PaNa3Cl7 (space group Cm, #8) was studied in ML-r²SCAN+rVV10, where its estimated hydrostatic deformation potential of the lowest direct gap (dE/d ln V) equals 0.32 eV. Ho2SrO4 (space group Cmcm, #63) was studied in ML-DFT (r2SCAN) (remark: 4f levels left out), where its estimated hydrostatic deformation potential of the lowest direct gap (dE/d ln V) equals 1.81 eV. Fr3Cs3K3GaAs4 (space group P1) was studied in ML-r²SCAN+rVV10, where its estimated hydrostatic deformation potential of the lowest direct gap (dE/d ln V) equals -2.78 eV. Within ML-r²SCAN+rVV10, AuCs2Sb (space group Cmcm, #63) is found to have an estimated hydrostatic deformation potential of the lowest direct gap (dE/d ln V) of 0.43 eV. Within ML-DFT (r2SCAN), Fe2Sr2TeSF2 (space group P4mm, #99) is found to have an estimated hydrostatic deformation potential of the lowest direct gap (dE/d ln V) of 0.65 eV. Within ML-r²SCAN+U, CuFe2Si3P6O24 (space group P1, #1) is found to have an estimated hydrostatic deformation potential of the lowest direct gap (dE/d ln V) of -0.41 eV. Within ML-DFT (r2SCAN), CaAs2O6 (space group Pnma, #62) is found to have an estimated hydrostatic deformation potential of the lowest direct gap (dE/d ln V) of -9.27 eV. C12H14Br2I4P2Pb (space group P21/c, #14) was studied in ML-r²SCAN+rVV10, where its estimated hydrostatic deformation potential of the lowest direct gap (dE/d ln V) equals 0.69 eV. Within ML-DFT (r2SCAN), Sn2In2S5 (space group P42/mnm, #136) is found to have an estimated hydrostatic deformation potential of the lowest direct gap (dE/d ln V) of 2.36 eV. Within ML-DFT (r2SCAN), Mn2Ti3Ba4O13 (space group P1, #1) is found to have an estimated hydrostatic deformation potential of the lowest direct gap (dE/d ln V) of 2.30 eV. AlK3O3 (space group P-1, #2) was studied in ML-DFT (r2SCAN), where its estimated hydrostatic deformation potential of the lowest direct gap (dE/d ln V) equals -5.18 eV. ScSbO4 (space group C2, #5) was studied in ML-DFT (r2SCAN), where its estimated hydrostatic deformation potential of the lowest direct gap (dE/d ln V) equals -7.17 eV. Within ML-DFT (r2SCAN), Zn3BaO4 (space group P-1, #2) is found to have an estimated hydrostatic deformation potential of the lowest direct gap (dE/d ln V) of -2.00 eV. YSc2Ga3C2O5 (space group P21) was studied in ML-DFT (r2SCAN), where its estimated hydrostatic deformation potential of the lowest direct gap (dE/d ln V) equals -2.80 eV. Th21Ir3N32 (space group P-1) was studied in ML-DFT (r2SCAN), where its estimated hydrostatic deformation potential of the lowest direct gap (dE/d ln V) equals 1.25 eV. Within ML-DFT (r2SCAN), Rb4GeO3N2H4 (space group P21/c, #14) is found to have an estimated hydrostatic deformation potential of the lowest direct gap (dE/d ln V) of -4.45 eV. Nb2Ba4O9 (space group P-3m1, #164) was studied in ML-DFT (r2SCAN), where its estimated hydrostatic deformation potential of the lowest direct gap (dE/d ln V) equals -1.06 eV. TlBr2 (space group Pmma) was studied in ML-r²SCAN+U+rVV10, where its estimated hydrostatic deformation potential of the lowest direct gap (dE/d ln V) equals 3.50 eV. Cd2TeO2F4 (space group P213, #198) was studied in ML-r²SCAN+rVV10, where its estimated hydrostatic deformation potential of the lowest direct gap (dE/d ln V) equals -0.45 eV. Within ML-DFT (r2SCAN), TaScO4 (space group I41md, #109) is found to have an estimated hydrostatic deformation potential of the lowest direct gap (dE/d ln V) of -1.94 eV. CaCuAgO4 (space group Pbam) was studied in ML-DFT (r2SCAN), where its estimated hydrostatic deformation potential of the lowest direct gap (dE/d ln V) equals 0.20 eV. LiBiAs2O7 (space group C2) was studied in ML-DFT (r2SCAN), where its estimated hydrostatic deformation potential of the lowest direct gap (dE/d ln V) equals -1.83 eV. Within ML-DFT (r2SCAN), Ba4Ta2O9 (space group P-3m1) is found to have an estimated hydrostatic deformation potential of the lowest direct gap (dE/d ln V) of -1.33 eV. Ca2SrSbAs (space group Cmc21) was studied in ML-r²SCAN+rVV10, where its estimated hydrostatic deformation potential of the lowest direct gap (dE/d ln V) equals 1.22 eV. Within ML-DFT (r2SCAN), Ag3AsS3 (space group R3c, #161) is found to have an estimated hydrostatic deformation potential of the lowest direct gap (dE/d ln V) of 2.02 eV. Within ML-r²SCAN+U, BaTi2P2O8 (space group P-3, #147) is found to have an estimated hydrostatic deformation potential of the lowest direct gap (dE/d ln V) of -0.21 eV. Within ML-DFT (r2SCAN), ZrO3 (space group Pm-3m, #221) is found to have an estimated hydrostatic deformation potential of the lowest direct gap (dE/d ln V) of -2.15 eV. Cs2Sr2Nb4AlRuO17 (space group P4mm) was studied in ML-DFT (r2SCAN), where its estimated hydrostatic deformation potential of the lowest direct gap (dE/d ln V) equals 0.91 eV. Bi3V7O24 (space group C2/m, #12) was studied in ML-DFT (r2SCAN), where its estimated hydrostatic deformation potential of the lowest direct gap (dE/d ln V) equals 0.22 eV. Be2In2GeO7 (space group P-421m, #113) was studied in ML-DFT (r2SCAN), where its estimated hydrostatic deformation potential of the lowest direct gap (dE/d ln V) equals -5.67 eV. Within ML-r²SCAN+rVV10, C10H21NO7Zn (space group P-1) is found to have an estimated hydrostatic deformation potential of the lowest direct gap (dE/d ln V) of 0.16 eV. CrAlLa2Sr2O8 (space group P21/c, #14) was studied in ML-DFT (r2SCAN), where its estimated hydrostatic deformation potential of the lowest direct gap (dE/d ln V) equals 1.19 eV.